Properties predicted by machine learning.

Crystal & Space group & System & Method & γ$_{surf}$ [J/m^2] \\
\hline
hexagonal Mg-Rh-Ga compound Mg$_{2}$Rh$_{3}$Ga & P6$_{3}$/mmc & (21-30)-oriented surface & ML-r2SCAN & 1.58 \\
tetragonal Y-Ag-Bi compound YAgBi$_{2}$ & P4/nmm & (1 1 2)-oriented surface & ML-r2SCAN & 0.63 \\
BaBeSeBr & P4/nmm & (100) surface & ML-r2SCAN & 0.29 \\
orthorhombic Sc-Ti-Al compound Sc$_{2}$TiAl$_{3}$ & Imma & (0 1 1)-oriented surface & ML-r2SCAN & 1.61 \\
YIn11C12 & P3m1 & (10-11) surface & ML-r2SCAN+rVV10 & 1.00 \\
orthorhombic ZrRu$_{2}$O$_{6}$ (zirconium ruthenium oxide) & Pbcn & (3 1 1)-oriented surface & ML-PBEsol & 1.39 \\
Zr8N & P2/m & (10-1) surface & ML-r2SCAN & 1.86 \\
orthorhombic Sc-Rh-Cu compound Sc$_{3}$RhCu & Cmcm & (0 0 1)-oriented surface & ML-r2SCAN & 1.42 \\
TlYGeBr6 & P312 & (11-22) surface & ML-r2SCAN+rVV10 & 0.19 \\
monoclinic Sr$_{4}$HgSn$_{11}$O$_{16}$ (strontium mercury tin oxide) & Pm & (0 0 1)-oriented surface & ML-r2SCAN & 0.24 \\
Y3Zn4Ga7 & C2/m & (100) surface & ML-r2SCAN+rVV10 & 1.26 \\
tetragonal Th-Fe-Ni compound ThFe$_{4}$Ni$_{8}$ & I4/mmm & (1 0 0)-oriented surface & ML-r2SCAN & 2.14 \\
tetragonal La-Sc-Pt compound La$_{2}$ScPt$_{2}$ & P4/mbm & (1 0 0)-oriented surface & ML-r2SCAN+rVV10 & 1.21 \\
cubic CsPd$_{4}$Sb$_{12}$ (cesium palladium antimonide) & Im-3 & (1 0 0)-oriented surface & ML-r2SCAN & 0.42 \\
AlMnB2 & Amm2 & (113) surface & ML-r2SCAN & 1.95 \\
VCr3B8 & R-3m & (0001) surface & ML-r2SCAN & 3.03 \\
tetragonal Al-Ni compound AlNi$_{8}$ & I4/mmm & (1 0 0)-oriented surface & ML-r2SCAN & 2.49 \\
rhombohedral Au$_{2}$SnSb (gold tin antimonide) & R-3m & (01-15)-oriented surface & ML-r2SCAN & 0.55 \\
MnGeO4 & I41md & (110) surface & ML-r2SCAN & 1.23 \\
orthorhombic BaSi$_{6}$ON$_{8}$ & Imm2 & (1 1 0)-oriented surface & ML-r2SCAN & 1.92 \\
TaVZn₆Co₁₁ & P4/mmm, #123 & (101) surface plane & ML-r2SCAN & 2.21 \\
cubic Zn$_{3}$YO (zinc yttrium oxide) & Pm-3m & (2 1 1)-oriented surface & ML-r2SCAN & 0.76 \\
hexagonal Ti-Cu-Bi compound Ti$_{5}$CuBi$_{3}$ & P6$_{3}$/mcm & (11-22)-oriented surface & ML-r2SCAN & 1.13 \\
monoclinic GeReO$_{4}$ & P2$_{1}$/c & (1 0 1)-oriented surface & ML-r2SCAN+rVV10 & 1.68 \\
tetragonal BaMg$_{4}$Si$_{3}$ (barium magnesium silicide) & P4/mmm & (1 1 3)-oriented surface & ML-PBEsol & 0.88 \\
orthorhombic NdSiTe$_{2}$ & Pmc2$_{1}$ & (0 1 0)-oriented surface & ML-r2SCAN+rVV10 & 0.41 \\
tetragonal MgBeC (magnesium beryllium carbide) & P4/nmm & (1 1 2)-oriented surface & ML-r2SCAN & 1.44 \\
ScAsTe2S & P3m1 & (01-12) surface & ML-r2SCAN+rVV10 & 0.42 \\
tetragonal ScRh$_{3}$P (scandium rhodium phosphide) & I4mm & (1 1 2)-oriented surface & ML-r2SCAN & 1.71 \\
tetragonal RbNa$_{3}$Li$_{12}$Ge$_{4}$O$_{16}$ & I4/m & (1 0 1)-oriented surface & ML-r2SCAN & 0.77 \\
monoclinic Sr$_{2}$Zr$_{2}$CrSi$_{6}$ (strontium zirconium chromium silicide) & C2/m & (2 0 -1)-oriented surface & ML-r2SCAN & 1.08 \\
monoclinic LiCa$_{4}$YMg$_{2}$S$_{8}$ & C2/m & (0 0 1)-oriented surface & ML-r2SCAN & 0.58 \\